Estimated by a model fitted to DFT

Within ML-predicted r²SCAN+rVV10, a tetragonal CuAl₂(101)/tetragonal Ta₂Si(101) stack is found to have a work of interfacial separation of 3.94 J m-2. a hexagonal Nb₂AlC(10-10)/cubic Sc₃InN(110) stack was studied in ML-predicted r²SCAN+rVV10, where its work of interfacial separation equals 2.19 J m-2. Within ML-predicted r²SCAN+rVV10, an α-Pt₂Si(112)/hexagonal Ru(10-11) stack is found to have a work of interfacial separation of 4.11 J m-2. a tetragonal AgAlS₂(101)/cubic NaCl(110) stack was studied in ML-predicted r²SCAN+rVV10, where its work of interfacial separation equals 0.45 J m-2. a cubic GeTe(100)/tetragonal Ba₃TiS₅(001) stack was studied in ML-predicted r²SCAN+rVV10, where its work of interfacial separation equals 0.67 J m-2. Within ML-predicted r²SCAN+rVV10, the zinc blende-structured BN(110)/Ca(001) interface (remark: this method failed its lab check) is found to have a work of separation (WoS) of 1.42 J m-2. Within ML-predicted r²SCAN+rVV10, a cubic NiAl(110)/monoclinic NbTe₂(20-1) stack is found to have a work of interfacial separation of 0.96 J m-2. Within ML-predicted r²SCAN+rVV10, a tetragonal Hf₃Ge₂(111)/tetragonal Co₂B(101) stack is found to have a work of interfacial separation of 4.28 J m-2. a tetragonal TiAl₃(001)/chalcopyrite CuAlTe₂(001) stack was studied in ML-predicted r²SCAN+rVV10 (remark: this method failed a lab check: work of separation), where its work of interfacial separation equals 1.79 J m-2. Within ML-predicted r²SCAN+rVV10, P63/mcm Zr5Si3(10-11) on Fm-3m SrF2(110) (remark: this method failed a lab check: work of separation) is found to have a work of interfacial separation of 0.92 J m-2. a bcc Nb(100)/half-Heusler NdPdBi(110) stack was studied in ML-predicted r²SCAN+rVV10 (remark: this method failed a lab check: work of separation), where its work of interfacial separation equals 2.6 J m-2. Within ML-predicted r²SCAN+rVV10, Fm-3m MgO(100) on I-42m Cu2CdGeSe4(001) is found to have a work of interfacial separation of 0.52 J m-2. Within ML-predicted r²SCAN+rVV10, a hexagonal Zr₅Ge₃(10-10)/tetragonal MgSiAs₂(110) stack (remark: this method failed a lab check: work of separation) is found to have a work of interfacial separation of 2.46 J m-2. Within ML-predicted r²SCAN+rVV10, a hexagonal YGa₂(10-11)/hexagonal Pt₂Ge(10-11) stack is found to have a work of interfacial separation of 3.01 J m-2. Within ML-predicted r²SCAN+rVV10, a cubic LaB₆(111)/hexagonal BaAg₅(0001) stack is found to have a work of interfacial separation of 1.57 J m-2. Within ML-predicted r²SCAN+rVV10, a cubic YZn(110)/orthorhombic SrCaSn(100) stack (remark: this method failed a lab check: work of separation) is found to have a work of interfacial separation of 1.31 J m-2.